Please note that all values here are machine-learned estimates of the indicated method's results, not actual calculations or measurements. Some random noise has been added.

ML-r2SCAN predicts the segregation energy per dopant atom for an interface between Li and Ge(001) containing an extra F atom between lattice sites (remark: an idealized interface) to be -2.0 eV.
As for an interstitial Cu atom at the interface between Au (fcc) and SiGe(001) (remark: an idealized interface), the segregation energy (best interface site versus semiconductor bulk, negative values favour pile-up) with ML-r2SCAN comes out at -1.20 eV.
Method: ML-r2SCAN; property: interfacial segregation energy (energy at the preferred interface site, taking the semiconductor interior as zero); structure: the Cl_i defect at the buried interface of Mo (bcc)-covered Si(111) (remark: an idealized interface); value: about -1.65 eV.
Method: ML-r2SCAN; property: segregation energy (dopant energy at the best interface site minus that inside the semiconductor); structure: the Ni2Ge/Ge(110) interface with a single H interstitial (remark: an idealized interface); value: -1.26 eV.
This section concerns As occupying one Si site at the plane of contact between Ti2Pd3 and SiGe(001) (remark: an idealized interface), whose dopant segregation energy in ML-r2SCAN is -0.9 eV.
The predicted best-site segregation energy for an interstitial Cl atom sitting between the La (fcc) film and the Si(110) surface (remark: an idealized interface), using ML-r2SCAN, is -5.42 eV.
In this work, the interfacial dopant segregation energy for interstitial Cl at the plane of contact between amorphous HfO2 and Si3Ge(001) (remark: an idealized interface; a learned potential made the glass) at the ML-r2SCAN level is -5.14 eV.
Here the best-site segregation energy (interface minus semiconductor interior) for Si at a site normally held by Ge placed at the MoAl5-on-Ge(111) interface (remark: an idealized interface) is given by ML-r2SCAN as 0.51 eV.
At the ML-r2SCAN level, the solute segregation energy (energy with the dopant at its preferred interface site less that with it in the semiconductor) for Ni at an interstitial site located at the Si(110)/Os boundary (remark: an idealized interface) is about -1.5 eV.
For the interfacial segregation energy (energy at the preferred interface site, taking the semiconductor interior as zero) for a substitutional S atom at the Si(110) face beneath a layer of Sc2Pt (remark: an idealized interface), the ML-r2SCAN value is about -2.0 eV.
We consider vanadium at an interstitial site at the interface that Si(001) forms with BaSi6 (relaxed from COD 8103027) (remark: an idealized interface), for which the ML-r2SCAN segregation energy (dopant energy at the best interface site minus that inside the semiconductor) is -1.2 eV.
Note that the ML-r2SCAN segregation energy (best interface site versus semiconductor bulk, negative values favour pile-up) for the Zn_i defect at the interface between Ca5Ge3 and SiGe(110) (remark: an idealized interface) is -2.45 eV.
